# Neural-network predictions for possibly hypothetical materials (not calculations)

Crystal	Space group	Case	Theory	Remark	Result
Pa(110) covered by TiN(100)	-	-	ML-r2SCAN+rVV10	this method failed a lab check	W<sub>sep</sub> 2.37 J/m^2
amorphous Si13Ge12Sb11Se64	-	-	ML-r2SCAN	a learned potential made the glass	ε<sub>s</sub> 9.8
ZrTa<sub>2</sub>C (001)	P4/nmm	-	an ML model of the study of adsorption in HSE06 (starting from r2SCAN's structures)	-	hydrogen adsorption energy calculated with the HSE06 hybrid functional -0.04 eV
a-W<sub>0.68</sub>Ge<sub>0.32</sub>O<sub>2.68</sub>	-	-	ML-r2SCAN+rVV10	a learned potential made the glass	elastic modulus (E) 38.4 GPa
a-Se<sub>0.74</sub>Te<sub>0.26</sub>	-	-	ML-r2SCAN+rVV10	a learned potential made the glass	ΔE<sub>f</sub> 0.10 eV atom⁻¹
tetragonal BaTiO<sub>3</sub>(110) covered by YGe(001), lattice match 2	-	-	ML-r2SCAN+rVV10	this method failed a lab check	W<sub>sep</sub> 1.58 J/m^2
AlHfIrZn	F-43m	-	ML-r2SCAN	-	estimated E<sub>gap</sub> 0.05 eV
Pd<sub>2</sub>SeRu	Pmmn	-	ML-r2SCAN	-	modulus of rigidity (G) 32.7 GPa
NaBiCl<sub>4</sub> (sodium tetrachlorobismuthate)	P2<sub>1</sub>/c	(010) surface	ML-r2SCAN+rVV10	-	surface energy per unit area 0.21 J/m^2
Tl<sub>5</sub>Te<sub>2</sub>At	I4/mcm	-	ML-r2SCAN+rVV10	-	hole effective mass m<sub>h</sub>* 0.257 m0
Pd<sub>21</sub>AgGe<sub>8</sub>Te<sub>6</sub>	C2/m	-	ML-r2SCAN	-	formation energy -0.38 eV atom⁻¹
Y<sub>6</sub>MnGe<sub>3</sub>Sb<sub>2</sub>	P-4m2	pair of Sb_Mn and Mn_Sb antisite defects, charge: 0	ML-r2SCAN	-	energy required to interchange two atoms on nearby lattice sites 1.50 eV
MgB7	Imma	interstitial H	an ML model of the study of a defect (r2SCAN, against HSE06's band edges)	further charges may be stable	energy of formation of the defect with the Fermi energy at the gap centre, in the growth limit that favours it 1.02 eV
Nb<sub>3</sub>VC<sub>4</sub> (110)	Pm-3m	-	ML-r2SCAN+rVV10	-	surface energy per unit area 2.49 J/m^2
Si(111) covered by LaCd(111), lattice match 3	-	-	ML-r2SCAN+rVV10	this method failed a lab check	W<sub>sep</sub> 2.62 J/m^2
Cs<sub>2</sub>NaCr<sub>3</sub>F<sub>12</sub>	R-3m	-	ML-HSE06	-	estimated E<sub>gap</sub> 4.82 eV
TeO<sub>2</sub>(100) (paratellurite structure) covered by Rh(111)	-	-	ML-r2SCAN+rVV10	this method failed a lab check	W<sub>sep</sub> 1.03 J/m^2
BiNiNbO<sub>5</sub>	P2<sub>1</sub>/c	-	ML-HSE06	-	ε<sub>inf</sub> 4.91
Sc<sub>3</sub>Ni<sub>2</sub>Al (111)	Fd-3m	-	ML-r2SCAN	-	surface energy per unit area 1.59 J/m^2
In<sub>4</sub>GaAgTe<sub>2</sub>SeS<sub>5</sub>	P-1	-	ML-r2SCANh	without LO-TO splitting	top zone-centre optical mode 353 1/cm
a-In<sub>0.51</sub>Nb<sub>0.31</sub>Zn<sub>0.18</sub>O<sub>1.72</sub>	-	-	ML-r2SCAN+rVV10	a learned potential made the glass	mass per unit volume 6.01 g/cm3
TiAl-terminated Ti<sub>3</sub>AlC(111) (antiperovskite structure) covered by Al(111)	-	-	ML-r2SCAN+rVV10	this method failed a lab check	W<sub>sep</sub> 3.50 J/m^2
HfZr<sub>2</sub>TiO<sub>8</sub>	P-4	-	ML-G0W0 with spin-orbit coupling	-	estimated E<sub>gap</sub> 5.23 eV
Hg0.0625Zn0.9375Se0.1875Te0.8125/AlAs0.0625Sb0.9375 on ZnTe(001)	-	-	ML-HSE06 + spin-orbit coupling	this method failed a lab check	CBM of AlAs<sub>0.0625</sub>Sb<sub>0.9375</sub> relative to Hg<sub>0.0625</sub>Zn<sub>0.9375</sub>Se<sub>0.1875</sub>Te<sub>0.8125</sub> 0.25 eV
film of YAlO<sub>3</sub>(100) on Bi<sub>2</sub>O<sub>2</sub>Se(103)	-	-	ML-r2SCAN+rVV10 with HSE06 band edges	-	VBM of YAlO<sub>3</sub> relative to Bi<sub>2</sub>O<sub>2</sub>Se -2.25 eV
LaInO3	Pnma	La migration by the vacancy mechanism, charge: 3, path: the easiest	ML-HSE06 on a learned potential's paths	-	E<sub>mig</sub> 3.01 eV
C18H14N4OS	P21	-	ML-r2SCAN	-	r2SCAN-calculated ε<sub>inf</sub> 3.17
Cs<sub>9</sub>K<sub>5</sub>Tl<sub>6</sub>Te<sub>10</sub>O<sub>25</sub>	Cm	-	ML-r2SCAN+rVV10	-	effective mass of electrons 1.53 m0
AlSnTaO<sub>6</sub>	C2/m	-	ML-r2SCAN+rVV10	-	incompressibility 223 GPa
Zr<sub>3</sub>Ta<sub>21</sub>Pt<sub>8</sub>N<sub>8</sub>	R3m	-	ML-r2SCAN	-	estimated E<sub>gap</sub> 0.00 eV
Rh<sub>2</sub>(SeO<sub>3</sub>)<sub>3</sub> (20-21)	P6<sub>3</sub>/m	-	ML-r2SCAN	-	surface energy per unit area 0.72 J/m^2
beta-magnesium pyrovanadate (001)	-	-	ML-r2SCAN	-	surface energy per unit area 0.59 J/m^2